Surrogate-model predictions

zinc-blende boron arsenide, Fe–Mn complex (Feᵢ–Mnᵢ) / ML-predicted DFT-HSE06 (remark: shallow levels aren't counted) / (0/+1) level relative to the valence band maximum 1.26 eV
monoclinic zirconium dioxide, In–N complex (In_Zr–N_O) / surrogate DFT-HSE06 (remark: shallow levels aren't counted) / (+2/+3) level relative to the valence band maximum 1.76 eV
β-Si3N4 in P63/m, P on N's site next to Ti on Si's site / ML-estimated DFT-HSE06 (remark: shallow levels aren't counted) / (+1/+2) level relative to the valence band maximum 0.93 eV
zinc-blende boron nitride, vacancy–Co complex (V_N–Coᵢ) / ML-predicted DFT-HSE06 (remark: shallow levels aren't counted) / (-2/-1) level relative to the valence band maximum 5.52 eV
cubic Sc2O3 in Ia-3, Al on Sc's site next to S on O's site / estimated DFT-HSE06 (remark: shallow levels aren't counted) / (0/+2) level relative to the valence band maximum 2.05 eV
monoclinic hafnia in P2₁/c, No. 14, In–C complex (In_Hf–Cᵢ) / surrogate DFT-HSE06 (remark: shallow levels aren't counted) / (-1/0) level relative to the valence band maximum 3.39 eV
zinc-blende indium phosphide, Hf–Mn complex (Hf_In–Mn_In) / ML-predicted DFT-HSE06 (remark: shallow levels aren't counted) / (0/+1) level relative to the valence band maximum 0.23 eV
tungstenite (tungsten disulfide) in P6₃/mmc, No. 194, Cl–Co complex (Cl_S–Coᵢ) / ML-DFT-HSE06 (remark: shallow levels aren't counted) / (0/+1) level relative to the valence band maximum 0.95 eV
α-quartz silica in P3₂21, No. 154, Ca–Cu complex (Ca_Si–Cuᵢ) / ML-DFT-HSE06 (remark: shallow levels aren't counted) / (-1/0) level relative to the valence band maximum 2.84 eV
2H-tungsten diselenide in P6₃/mmc, No. 194, In–Ta complex (In_W–Ta_W) / ML-estimated DFT-HSE06 (remark: shallow levels aren't counted) / (-1/0) level relative to the valence band maximum 0.22 eV
wurtzite gallium nitride in P6₃mc, No. 186, O–O complex (O_N–Oᵢ) / surrogate DFT-HSE06 (remark: shallow levels aren't counted) / (-1/+1) level relative to the valence band maximum 1.71 eV
carbon (C) in Fd-3m, No. 227, Sc–C complex (Sc_C–Cᵢ) / estimated DFT-HSE06 (remark: shallow levels aren't counted) / (+1/+2) level relative to the valence band maximum 1.1 eV
bixbyite In2O3 in Ia-3, C on O's site next to S on O's site / ML-estimated DFT-HSE06 (remark: shallow levels aren't counted) / (+4/+6) level relative to the valence band maximum 1.19 eV
wurtzite zinc oxide in P6₃mc, No. 186, vacancy–Fe complex (V_O–Feᵢ) / ML-predicted DFT-HSE06 (remark: shallow levels aren't counted) / (+2/+3) level relative to the valence band maximum 0.69 eV
wurtzite AlN in P63mc, Ta on Al's site next to a vacancy of Al / estimated DFT-HSE06 (remark: shallow levels aren't counted) / (+1/+2) level relative to the valence band maximum 0.61 eV
IGZO (InGaZnO₄) in P2/m, No. 10, Be–O complex (Be_Ga–Oᵢ), an ordered alloy / ML-estimated DFT-HSE06 (remark: shallow levels aren't counted) / (-1/0) level relative to the valence band maximum 1.47 eV
zircon-type hafnium silicate, K–Ta complex (K_Si–Ta_Hf) / ML-predicted DFT-HSE06 (remark: shallow levels aren't counted) / (+2/+3) level relative to the valence band maximum 0.22 eV
ordered Hf₀.₅Zr₀.₅O₂ in Pc, No. 7, C–Co complex (C_Hf–Coᵢ), an ordered alloy / ML-predicted DFT-HSE06 (remark: shallow levels aren't counted) / (+4/+5) level relative to the valence band maximum 0.69 eV
alpha-Al2O3 in R-3c, Sr on Al's site next to interstitial F / estimated DFT-HSE06 (remark: shallow levels aren't counted) / (0/+1) level relative to the valence band maximum 0.73 eV
zinc-blende silicon carbide, B–Be complex (B_C–Be_C) / surrogate DFT-HSE06 (remark: shallow levels aren't counted) / (-1/0) level relative to the valence band maximum 1.06 eV
beta-gallium(III) oxide, Na at an interstitial site complexed with vanadium at an interstitial site / surrogate DFT-HSE06 (remark: shallow levels aren't counted) / (+1/+2) level relative to the valence band maximum 3.58 eV
molybdenite (molybdenum disulphide) in P6₃/mmc, No. 194, Sc–Y complex (Sc_Mo–Y_Mo) / surrogate DFT-HSE06 (remark: shallow levels aren't counted) / (-3/-2) level relative to the valence band maximum 1.07 eV
zircon-type ZrSiO₄, Be–F complex (Be_Si–Fᵢ) / ML-DFT-HSE06 (remark: shallow levels aren't counted) / (+1/+2) level relative to the valence band maximum 0.05 eV
cuprite (copper(I) oxide), Sn–Y complex (Sn_Cu–Y_Cu) / ML-estimated DFT-HSE06 (remark: shallow levels aren't counted) / (+2/+3) level relative to the valence band maximum 0.52 eV
rhombohedral LAO, Si–Y complex (Si_Al–Y_Al) / ML-predicted DFT-HSE06 (remark: shallow levels aren't counted) / (+1/+2) level relative to the valence band maximum 0.19 eV
disilicon dinitride oxide (Si₂N₂O) in Cmc2₁, No. 36, Mg–Cl complex (Mg_Si–Clᵢ) / ML-DFT-HSE06 (remark: shallow levels aren't counted) / (-2/-1) level relative to the valence band maximum 4.09 eV
germanium-I, substitutional Au atom complexed with vanadium at an interstitial site / ML-predicted DFT-HSE06 (remark: shallow levels aren't counted) / (0/+1) level relative to the valence band maximum 0.14 eV
rutile tin dioxide, Si–N complex (Si_Sn–Nᵢ) / ML-estimated DFT-HSE06 (remark: shallow levels aren't counted) / (+1/+2) level relative to the valence band maximum 1.5 eV
romarchite (tin monoxide), C–C complex (C_O–C_O) / ML-estimated DFT-HSE06 (remark: shallow levels aren't counted) / (0/+1) level relative to the valence band maximum 0.5 eV
zinc-blende ZnS in F-43m, Ga on Zn's site next to a vacancy of S / surrogate DFT-HSE06 (remark: shallow levels aren't counted) / (+1/+3) level relative to the valence band maximum 0.82 eV
bromellite (beryllium oxide), Mg–Nb complex (Mg_Be–Nb_Be) / estimated DFT-HSE06 (remark: shallow levels aren't counted) / (-3/-2) level relative to the valence band maximum 8.91 eV
tetragonal STO in I4/mcm, No. 140, Nb–Li complex (Nb_Sr–Liᵢ) / estimated DFT-HSE06 (remark: shallow levels aren't counted) / (+3/+4) level relative to the valence band maximum 2.36 eV